Read every value below as a machine-learned estimate of what the stated method would give, not as a calculation or measurement. Some random noise has been added.

The ML-predicted r2SCAN+rVV10 value of the relaxed separation work for the Bi(0001)-on-CoSi2(111) (fluorite structure) interface carrying 0.43 ML of F (remark: this method has passed no lab check, and failed one on pairs that react) is about 0.6 J/m2.
Going by ML-predicted r2SCAN, the relaxed separation work (lower of the values for leaving the impurity on the film or on the substrate) for the In(101)/ZrO2(111) (baddeleyite structure) junction incorporating 6.1 atoms/nm² of F (remark: not checked against measurements) should be 1.22 J/m2.
At the ML-predicted r2SCAN+rVV10 level, the work of adhesion (energy per area to part the interface into relaxed surfaces, leaving the impurity where the energy is lower) for the Bi(0001)/Mo-ended rhombohedral MoB2-type MoB2(0001) boundary decorated with F at a dose of 7.2e14 cm^-2 (remark: this method has passed no lab check, and failed one on pairs that react) is 0.74 J/m².
As for Co(0001) bonded to Pt-ended delafossite-type PtCoO2(0001) with 10.4 Zr atoms per square nanometre in between (remark: not checked against measurements), the relaxed interfacial work of separation with ML-predicted r2SCAN comes out at 4.84 J/m2.
Modelling the interface between Ga(010) and WSi2(001) (molybdenum disilicide structure) containing 6.5 atoms of H per square nanometre (remark: this method has passed no lab check, and failed one on pairs that react) with ML-predicted r2SCAN+rVV10, one finds that the relaxed work of separation (cost per unit area of detaching the film, with the impurity on the more favourable face) is about 2.1 J/m².
Q: What is the ML-predicted r2SCAN+rVV10 work of adhesion (energy per area to part the interface into relaxed surfaces, leaving the impurity where the energy is lower) for the Ru(0001)/tugarinovite-type MoO2(100) boundary decorated with 11.0 atoms of C per square nanometre (remark: this method has passed no lab check, and failed one on pairs that react)? A: 1.59 J/m2.
The ML-predicted r2SCAN data give the relaxed adhesion energy (work per area to split the interface, minimized over which surface keeps the impurity) for the NiAl(110)-on-fluorite-type CoSi2(110) interface carrying F at a coverage of 0.50 ML (remark: not checked against measurements) as 0.25 J/m².
The value we adopt for the ML-predicted r2SCAN+rVV10 film-substrate work of separation (including relaxation, with the impurity remaining on the surface where it is more stable) of a film of Ag(111) on IrO2(110) (rutile structure) with a sheet density of 1.2e15 O atoms per cm² at the interface (remark: this method has passed no lab check, and failed one on pairs that react) is 2.0 J/m².
The relaxed work of separation for an overlayer of Fe(110) on MoB(112) (α-MoB structure) with C at 0.40 monolayer coverage at the buried interface (remark: not checked against measurements), according to ML-predicted r2SCAN, is 3.8 J/m2.
As for orthorhombic perovskite-type LaGaO3(120) coated with Sn(100), with S impurities at 1.3e15 cm⁻² at the boundary (remark: this method failed a lab check: a work of adhesion's change between two substrates), the relaxed work of adhesion with ML-predicted r2SCAN+rVV10 comes out at 0.5 J/m2.
